Machine-learning estimates, not calculations

We ran ML-HSE06 on a Li atom occupying a Ga site beside As substituting for Ga in β-Ga2O3 and found that its complex binding energy, As_Ga(+2) + Li_Ga(-1) → As_Ga–Li_Ga(+1) is 1.3 eV.
When the iron interstitial adjacent to vanadium replacing silicon in 4H-SiC is calculated with estimated HSE, the association energy for vanadium_Si⁰ + Feᵢ⁺¹ → (vanadium_Si-Feᵢ)⁺¹ (energy cost of separating the pair) is 0.96 eV.